Ba7GeN6 (Pbcn), O on N's site
functional: ML-HSE06
remark: further charges may be stable
acceptor ionization energy (0/-): 1.9 eV

Tl2HfSe3 (P2_1/m, #11), Nb-for-Hf substitution
functional: ML-HSE06
remark: further charges may be stable
acceptor ionization energy (0/-): 0.7 eV

C9H10AgNO2 (P2_1, #4), Ni-for-H substitution
functional: ML-r2SCAN with HSE06 band edges
remark: further charges may be stable
acceptor ionization energy (0/-): 2.9 eV

Rb2PdF6 (Fm-3m, #225), S-for-F substitution
functional: ML-HSE06
remark: further charges may be stable
acceptor ionization energy (0/-): 4.5 eV

GeS2 (germanium disulfide) (P2_1/c, #14), Te-for-S substitution
functional: ML-r2SCAN+rVV10 with HSE06 band edges
remark: further charges may be stable
acceptor ionization energy (0/-): 3.1 eV

BeSe (beryllium selenide) (F-43m, #216), O-for-Se substitution
functional: ML-HSE06
remark: further charges may be stable
acceptor ionization energy (0/-): 3.2 eV

Bi2SiO5 (bismuth metasilicate) (C2/c, #15), O vacancy
functional: ML-r2SCAN with HSE06 band edges
remark: further charges may be stable
acceptor ionization energy (0/-): 3.7 eV

PuV2O7 (Pa-3, #205), O vacancy
functional: ML-r2SCAN with HSE06 band edges
remark: further charges may be stable
acceptor ionization energy (0/-): 3.1 eV

AgGaSiTe4 (I-4, #82), Te vacancy
functional: ML-HSE06
remark: further charges may be stable
acceptor ionization energy (0/-): 1.0 eV

Li3NbSe2O2 (Cmm2, #35), F-for-O substitution
functional: ML-r2SCAN with HSE06 band edges
remark: further charges may be stable
acceptor ionization energy (0/-): 3.1 eV

Ca4Bi2O (I4/mmm, #139), Pb-for-Bi substitution
functional: ML-r2SCAN+rVV10 with HSE06 band edges
remark: further charges may be stable
acceptor ionization energy (0/-): 0.1 eV

ZnAlSbTe (R3m, #160), Si-for-Al substitution
functional: ML-r2SCAN+rVV10 with HSE06 band edges
remark: further charges may be stable
acceptor ionization energy (0/-): 1.7 eV